Crystal, Symmetry, System, Theory, Remark, Result
HfGeS3, "Pnma, orthorhombic", "Hf on the Ge site, at the chemical potential limit most favorable to the defect", ML-r²SCAN+rVV10 with HSE06 band edges, further charges may be stable, formation energy (E_F = E_g/2) 1.76 eV
K2BeS2, Ibam, "interstitial S, in the growth that favours it most", ML-r²SCAN with HSE06 band edges, further charges may be stable, formation energy (E_F = E_g/2) 1.22 eV
CaSe, Fm-3m, "interstitial Ca, in the growth that favours it most", ML-r²SCAN+rVV10 with HSE06 band edges, further charges may be stable, formation energy (E_F = E_g/2) 2.16 eV
SrSc2S4, Pnma, "Ag on Sc's site, in the growth that favours it most", ML-r²SCAN with HSE06 band edges, further charges may be stable, formation energy (E_F = E_g/2) 0.89 eV
NbSe2Cl6, P-1, interstitial Ni, "an ML model of the study of a defect (r²SCAN+rVV10, against HSE06's band edges)", further charges may be stable, "defect formation energy E_f (E_F at midgap, most favorable chemical potentials) 0.86 eV"
KTmO2, R-3m, "interstitial K, in the growth that favours it most", ML-r²SCAN with HSE06 band edges, further charges may be stable, formation energy (E_F = E_g/2) 3.57 eV
AgHf2As3O12, "R-3c, rhombohedral", "O vacancy, at the chemical potential limit most favorable to the defect", ML-r²SCAN with HSE06 band edges, further charges may be stable, formation energy (E_F = E_g/2) 1.48 eV
germanium carbide, "R3m, rhombohedral", "Ge interstitial, at the chemical potential limit most favorable to the defect", ML-r²SCAN with HSE06 band edges, further charges may be stable, formation energy (E_F = E_g/2) 7.69 eV